Estimates, from a fitted model

# ML-estimated longitudinal sound velocity v_L [m/s]; ML-estimated thermal conductivity [W/(m K)]; ML-estimated ΔH_f [eV/atom]; ML-estimated linear expansion coefficient [ppm/°C]
cubic BiAgO2 (Fm-3m) = 3300 1.61 -0.83 10.5
Nb3Ir0.5Pt0.5 = 5467 10.7 -0.42 6.8
TiNb2C = 6490 29.0 -0.54 6.7
Ce3Mg0.5SiTe0.07S6.93 = 4800 1.07 -2.01 11.1
Mn5Si0.27B2P0.73 = 6973 10.1 -0.45 11.8
orthorhombic Al2BaS4 (Fddd) = 4600 2.02 -1.80 11.8
F = 2500 2.33 -0.22 44.1
Mg1.62Fe1.38O4 = 8000 9.5 -2.33 9.7
cubic Ba0.42Ni4Sb10.54Sn1.46 (Im-3) = 4200 12.4 -0.24 13.1
H2Ni2SnO5 = 6226 5.1 -1.41 12.3
Sc1.6Y0.4O3 = 8000 6.0 -3.95 9.2
Ca2Si3O8 = 9000 5.6 -3.29 8.1
Al0.85As0.2Ga0.15Sb0.8 = 4800 9.0 -0.32 4.9
Ba2GeO4 = 4500 2.17 -2.83 14.2
monoclinic GaK3P2 (C2/c) = 3900 1.66 -0.57 27.0
Rb0.75Cs0.25DyZnTe3 = 2700 0.80 -1.22 22.3
Ag2S0.86Se0.14 = 3100 0.269 -0.12 20.8
BaFe2As0.21P1.79 = 5107 3.51 -0.84 11.4
trigonal Mg2.99Y0.01Sb1.53Bi0.47 (P-3m1) = 3700 1.27 -0.46 21.5
LuCu0.9Co0.1Li = 3300 26.4 -0.15 20.2
FLa = 4400 28.4 -2.89 14.6